Estimated by a model fitted to DFT

Q: What does ML-predicted HSE06 give for a Hf_O substitution paired with a Lu atom occupying a Hf site in monoclinic HfO2 (remark: shallow levels aren't counted)?
A: The -2/-3 level relative to the VBM is 5.5 eV.

Q: What does surrogate HSE06 give for a nearest-neighbor pair of an extra, interstitial manganese atom and a Ga_Si substitution in 4H-SiC (remark: shallow levels aren't counted)?
A: The ε(0/-1) above the valence band maximum is 2.67 eV.